| Compound | Symmetry | Method | Predicted energy band gap [eV] |
|---|---|---|---|
| Ru3Ga2Sb5 | I-43m | ML-r2SCAN+rVV10 | 0.04 |